ML estimates for possibly hypothetical materials.

formula & space group & functional & refractive index at 589 nm \\
\hline
K1 O8 Sb3 & P$\bar{3}$, trigonal & ML-r²SCAN shifted to the HSE06 gap & 1.80 \\
Ag1 Cl6 In1 Np1 & P$\bar{3}$1c, trigonal & ML-r²SCAN+rVV10 shifted to the HSE06 gap & 2.11 \\
Ge1 Nb1 O12 P3 & R3c, rhombohedral & ML-r²SCAN shifted to the HSE06 gap & 1.76 \\
F12 Ge1 S2 & Pnnm, orthorhombic & ML-r²SCAN shifted to the HSE06 gap & 1.48 \\
Li6Se2S & I4/mmm & ML-r²SCAN shifted to the HSE06 gap & 2.10 \\
C$_8$H$_{10}$I$_2$ & C2/c, monoclinic & ML-r²SCAN+rVV10 shifted to the HSE06 gap & 1.91 \\
ScFeN2 & P3121 & ML-r²SCAN shifted to the HSE06 gap & 3.34 \\
Al2 Cd1 Se3 Te1 & C2/c, monoclinic & ML-r²SCAN+rVV10 shifted to the HSE06 gap & 2.65 \\
Ga2ZnFeO6 & R3 & ML-r²SCAN+U shifted to the HSE06 gap & 2.54 \\
Ag2 Fe3 Na9 O12 Rb4 & P2$_1$/c, monoclinic & ML-r²SCAN+U shifted to the HSE06 gap & 1.87 \\
Ac2 Ca2 O3 Se2 & I4/mmm, tetragonal & ML-r²SCAN shifted to the HSE06 gap & 2.26 \\
BaLuFe4O7 & P21 & ML-r²SCAN+U shifted to the HSE06 gap & 2.22 \\
Gd1 K1 Na1 S4 Sc1 & Pna2$_1$, orthorhombic & ML-r²SCAN shifted to the HSE06 gap & 2.35 \\
Ca2 Mn1 Te3 & Pm, monoclinic & ML-r²SCAN+rVV10 shifted to the HSE06 gap & 2.83 \\
Na2OsF7 & P-1 & ML-r²SCAN shifted to the HSE06 gap & 1.54 \\
Br9 Cs3 P2 & P$\bar{3}$m1, trigonal & ML-r²SCAN+rVV10 shifted to the HSE06 gap & 2.66 \\
Ac2 Cu1 O4 & I4/mmm, tetragonal & ML-r²SCAN shifted to the HSE06 gap & 2.32 \\
Cl4 Cs1 Re1 & Ama2, orthorhombic & ML-r²SCAN+rVV10 shifted to the HSE06 gap & 2.06 \\
Dy2 K2 Sc2 Se2 Te5 & P6$_3$/m, hexagonal & ML-r²SCAN+rVV10 shifted to the HSE06 gap & 3.12 \\
Cl6 Cs1 In1 Tl2 & R$\bar{3}$, rhombohedral & ML-r²SCAN+rVV10 shifted to the HSE06 gap & 1.84 \\
Cu1 Ge1 Mn2 O6 & R3, rhombohedral & ML-r²SCAN+U shifted to the HSE06 gap & 3.23 \\
Ba3 Co2 O8 Y1 & P2/c, monoclinic & ML-r²SCAN shifted to the HSE06 gap & 2.25 \\
Na1 Pa1 Pb1 S4 & Imma, orthorhombic & ML-r²SCAN+rVV10 shifted to the HSE06 gap & 2.65 \\
Ho2Th3At5C2N3 & P4/nmm & ML-r²SCAN shifted to the HSE06 gap & 2.87 \\